Estimates from a network trained on simulations for possibly hypothetical materials:

Calculations on amorphous Y63Zr30La7 oxide with ML-r2SCAN with HSE06's shift (remark: a learned potential made the glass; this method failed a lab check) yield an estimated optical gap E_opt from Tauc extrapolation of 5.3 eV.
Calculations on amorphous Al63La18Ta19 oxide with ML-r2SCAN with HSE06's shift (remark: a learned potential made the glass; this method failed a lab check) yield an estimated optical gap E_opt from Tauc extrapolation of 5.3 eV.
With ML-r2SCAN with HSE06's shift, we obtain for amorphous Sr0.24Sb0.55Te0.21 (remark: a learned potential made the glass; this method failed a lab check) an estimated optical gap E_opt from Tauc extrapolation of 0.8 eV.
With ML-r2SCAN with HSE06's shift, we obtain for amorphous aluminum lanthanum yttrium oxynitride (La/(Al+La+Y) = 0.08, Y/(Al+La+Y) = 0.05, N/(N+O) = 0.3) (remark: a learned potential made the glass; this method failed a lab check) an estimated optical gap E_opt from Tauc extrapolation of 4.8 eV.
Calculations on amorphous B0.75La0.19Al0.06O1.5 with ML-r2SCAN with HSE06's shift (remark: a learned potential made the glass; this method failed a lab check) yield an estimated optical gap E_opt from Tauc extrapolation of 6.8 eV.
Calculations on amorphous Ge0.19Sb0.07S0.74 with ML-r2SCAN with HSE06's shift (remark: a learned potential made the glass; this method failed a lab check) yield an estimated optical gap E_opt from Tauc extrapolation of 2.3 eV.
Calculations on amorphous Se49Si51 with ML-r2SCAN with HSE06's shift (remark: a learned potential made the glass; this method failed a lab check) yield an estimated optical gap E_opt from Tauc extrapolation of 1.9 eV.
Calculations on amorphous As51Te23Se26 with ML-r2SCAN with HSE06's shift (remark: a learned potential made the glass; this method failed a lab check) yield an estimated optical gap E_opt from Tauc extrapolation of 1.0 eV.
With ML-r2SCAN with HSE06's shift, we obtain for amorphous Si0.66Ti0.23Zr0.11O2 (remark: a learned potential made the glass; this method failed a lab check) an estimated optical gap E_opt from Tauc extrapolation of 4.8 eV.
Calculations on amorphous Al0.63Si0.2Hf0.17O1.685 with ML-r2SCAN with HSE06's shift (remark: a learned potential made the glass; this method failed a lab check) yield an estimated optical gap E_opt from Tauc extrapolation of 6.1 eV.
Calculations on amorphous Hf0.63Ti0.2Ta0.1Zr0.07O2.05 with ML-r2SCAN with HSE06's shift (remark: a learned potential made the glass; this method failed a lab check) yield an estimated optical gap E_opt from Tauc extrapolation of 4.4 eV.
Calculations on amorphous Hf0.76Zr0.15Al0.09O1.96 with ML-r2SCAN with HSE06's shift (remark: a learned potential made the glass; this method failed a lab check) yield an estimated optical gap E_opt from Tauc extrapolation of 5.4 eV.
Calculations on amorphous Si0.21Te0.53Se0.26 with ML-r2SCAN with HSE06's shift (remark: a learned potential made the glass; this method failed a lab check) yield an estimated optical gap E_opt from Tauc extrapolation of 1.0 eV.
With ML-r2SCAN with HSE06's shift, we obtain for amorphous Ti0.66P0.34O2.17 (remark: a learned potential made the glass; this method failed a lab check) an estimated optical gap E_opt from Tauc extrapolation of 4.2 eV.
With ML-r2SCAN with HSE06's shift, we obtain for amorphous Zr0.54Y0.46O1.77 (remark: a learned potential made the glass; this method failed a lab check) an estimated optical gap E_opt from Tauc extrapolation of 5.2 eV.
Calculations on amorphous Hf65S24La11 oxide with ML-r2SCAN with HSE06's shift (remark: a learned potential made the glass; this method failed a lab check) yield an estimated optical gap E_opt from Tauc extrapolation of 5.6 eV.
Calculations on amorphous Hf53Ti24Lu23 oxide with ML-r2SCAN with HSE06's shift (remark: a learned potential made the glass; this method failed a lab check) yield an estimated optical gap E_opt from Tauc extrapolation of 4.4 eV.
With ML-r2SCAN with HSE06's shift, we obtain for amorphous Ag0.32Ga0.22Ge0.4Sb0.06 (remark: a learned potential made the glass; this method failed a lab check) an estimated optical gap E_opt from Tauc extrapolation of 0.6 eV.
With ML-r2SCAN with HSE06's shift, we obtain for amorphous lutetium hafnium silicon oxynitride (Hf/(Lu+Hf+Si) = 0.39, Si/(Lu+Hf+Si) = 0.1, N/(N+O) = 0.13) (remark: a learned potential made the glass; this method failed a lab check) an estimated optical gap E_opt from Tauc extrapolation of 4.3 eV.
With ML-r2SCAN with HSE06's shift, we obtain for amorphous Y66Hf34 oxide (remark: a learned potential made the glass; this method failed a lab check) an estimated optical gap E_opt from Tauc extrapolation of 5.4 eV.
With ML-r2SCAN with HSE06's shift, we obtain for amorphous lutetium hafnium yttrium oxynitride (Hf/(Lu+Hf+Y) = 0.2, Y/(Lu+Hf+Y) = 0.13, N/(N+O) = 0.13) (remark: a learned potential made the glass; this method failed a lab check) an estimated optical gap E_opt from Tauc extrapolation of 4.0 eV.
With ML-r2SCAN with HSE06's shift, we obtain for amorphous Ge31Sb24Te38Se7 (remark: a learned potential made the glass; this method failed a lab check) an estimated optical gap E_opt from Tauc extrapolation of 0.4 eV.
With ML-r2SCAN with HSE06's shift, we obtain for amorphous Bi0.71Mg0.29O1.355 (remark: a learned potential made the glass; this method failed a lab check) an estimated optical gap E_opt from Tauc extrapolation of 3.1 eV.
Calculations on amorphous Ge0.25Se0.49S0.26 with ML-r2SCAN with HSE06's shift (remark: a learned potential made the glass; this method failed a lab check) yield an estimated optical gap E_opt from Tauc extrapolation of 1.9 eV.